Crystal  Symmetry  Functional  Resistivity at 300 K [μΩ cm]
LaYTi4C2N2  P6/mmm, No. 191  ML-r2SCAN meta-GGA  40.4
Ta3B4  Immm, No. 71  ML-PBEsol + SOC  9.9
Ti3Nb9Al2C10  I-43m, No. 217  ML-r2SCAN meta-GGA  68
ErZrSb  I4/mmm, No. 139  ML-r2SCAN meta-GGA  41.3
Sr3ZnO  Pm-3m, No. 221  ML-r2SCAN meta-GGA  44.5
TiZn8PdAu  C2/m, No. 12  ML-PBEsol + SOC  32.8
FeIrTe4  P2_1/c, No. 14  ML-r2SCAN meta-GGA  77
WSi  P4/nmm, No. 129  ML-r2SCAN meta-GGA  14.8
La2Mg2AlGaGe6Au6  Pmmn  ML-PBEsol + SOC  45.0
Li2AlB2  Cmmm, No. 65  ML-r2SCAN meta-GGA  9.3
NiAsTe  P2_13, No. 198  ML-r2SCAN meta-GGA  22.6
DyGa2FePd2  P4/nmm, No. 129  ML-r2SCAN meta-GGA  47
Rh3Sn2In  P-62m, No. 189  ML-r2SCAN meta-GGA  11.5
Ta10Al3B6Ru10  Fm-3m, No. 225  ML-DFT (PBEsol)  80
ZrTa5C6  C2/m, No. 12  ML-r2SCAN meta-GGA  21.1
Ti4SiC3  R-3m  ML-r2SCAN meta-GGA  22.0
Y3SiSe2  Immm, No. 71  ML-DFT (PBEsol)  18.3
YPdSn  P-62m  ML-PBEsol + SOC  33.5
Li3U2PuS6  R-3m  ML-r2SCAN meta-GGA  94
GaPtP  P213  ML-r2SCAN meta-GGA  48
Li4Ge  I4/m, No. 87  ML-r2SCAN meta-GGA  45.2
ZnNAl2  Cmcm, No. 63  ML-r2SCAN meta-GGA  15.8
Y3In3Cu3Ag10PdPt  P-6, No. 174  ML-r2SCAN meta-GGA  21.7
LiTi12Ag3S24  C2/m, No. 12  ML-r2SCAN meta-GGA  159
NdTi4  Cmcm, No. 63  ML-r2SCAN meta-GGA  128
Zr3BSe2  P6_3/mmc, No. 194  ML-r2SCAN meta-GGA  24.2
VMn3Ru4  P-62m, No. 189  ML-r2SCAN meta-GGA  40.4
Sc2SbP  P6_3/mmc, No. 194  ML-PBEsol + SOC  24.4
Y6MgZn2  Immm, No. 71  ML-r2SCAN meta-GGA  199
Cd4SnAs4  P-43m, No. 215  ML-PBEsol + SOC  70
LiBeBN  P6_3/m, No. 176  ML-DFT (PBEsol)  15.9
Th6TeS7  Cmmm  ML-r2SCAN meta-GGA  48